Learned estimates of DFT results for materials that may not exist:

Within an ML model of the study of a defect (r2SCAN+rVV10, against HSE06's band edges), interstitial Cd in In5SnSb3Te in P1 (remark: further charges may be stable) is found to have a defect's formation energy in mid-gap, under the growth that favours it of 1.15 eV.
An interstitial H atom in Ag2CdO2SiTe2 in C2 (at the defect's most favorable μ limit) was studied in ML-r2SCAN with HSE06 band edges (remark: further charges may be stable), where its formation energy with Fermi level in mid gap equals 1.21 eV.
Substitutional As on the O site in Al2La4O9 in P2_1/c (at the defect's most favorable μ limit) was studied in ML-r2SCAN with HSE06 band edges (remark: further charges may be stable), where its formation energy with Fermi level in mid gap equals 2.57 eV.
Within ML-r2SCAN with HSE06 band edges, substitutional Mg on the Sc site in scandium sesquitelluride (Sc2Te3) in C2/m (at the defect's most favorable μ limit) (remark: further charges may be stable) is found to have a formation energy with Fermi level in mid gap of 0.12 eV.